Machine-learning estimates, not calculations

alpha-Al2O3 (R-3c), vacancy of O next to interstitial Cu / surrogate HSE (remark: shallow levels aren't counted) / donor ionization energy (+/0) 1.38 eV
4H-SiC, scandium dopant on a silicon site neighboring a bismuth dopant on a carbon site / ML-estimated HSE / binding energy of the complex (positive if bound) for (Bi_C–Sc_Si)[0] formed from Bi_C[+] + Sc_Si[-] 0.91 eV
CuAu-type InGaAs2, copper interstitial neighboring a silicon dopant on a gallium site, ordered alloy / ML-estimated HSE / binding energy of the complex (positive if bound) for (Si_Ga–Cu_i)[2+] formed from Si_Ga[+] + Cu_i[+] -0.29 eV
AlN, titanium dopant on an aluminum site neighboring a silicon dopant on a nitrogen site / ML-predicted HSE (remark: shallow levels aren't counted) / (+/0) defect level above the top of the valence band 1.81 eV